Surrogate-model predictions

θ-Al2O3, Ca on the Al site next to Zn at an Al site | ML-predicted HSE06 | binding energy for all-neutral constituents 0.48 eV
monoclinic HfO2, F at an interstitial site directly beside the La_Hf substitutional defect | surrogate HSE06 | pair binding energy (La_Hf(-1) + F_i(-1) → La_Hf–F_i(-2)) 0.43 eV
sinoite (Si2N2O), O in place of one N atom beside substitutional Be on the Si sublattice | ML-predicted HSE06 | pair binding energy (Be_Si(-2) + O_N(+1) → Be_Si–O_N(-1)) 3.12 eV
zinc-blende GaAs, As on Ga's site next to P on Ga's site | ML-estimated HSE06 | binding energy (positive if they attract) (As_Ga(0) + P_Ga(0) → As_Ga–P_Ga(0)) 0.46 eV
hexagonal GaN, Hf_Ga substitution next to a K atom at an interstitial site | surrogate HSE06 | energy released by the reaction Hf_Ga(+1) + K_i(+1) → Hf_Ga–K_i(+2) -0.35 eV
HfZrO4 in Pc, Be_Zr substitution paired with a Ge_Zr substitution, an ordered alloy | ML-HSE06 | binding energy, neutral complex from neutral partners 0.82 eV
β-Ga2O3 in C2/m, As replacing a Ga atom next to a Cl_i interstitial | ML-HSE06 | stabilization energy of the pair in As_Ga(0) + Cl_i(-1) → As_Ga–Cl_i(-1) 0.64 eV
germanium, B_Ge-O_Ge complex | surrogate HSE06 | fixed-charge binding energy (q = 0) 0.4 eV